Machine-learning estimates, not calculations

We ran ML-estimated r2SCAN+rVV10 on cubic ScPt₃(100) deposited on tetragonal Cu₂ZnSnSe₄(100) (remark: this method failed a lab check: work of separation) and found that its work of separation is 2.37 J/m².
We ran ML-estimated r2SCAN+rVV10 on hexagonal BaAg₅(101̄0) deposited on tetragonal Hf₃Si₂(100) and found that its work of separation is 2.65 J/m².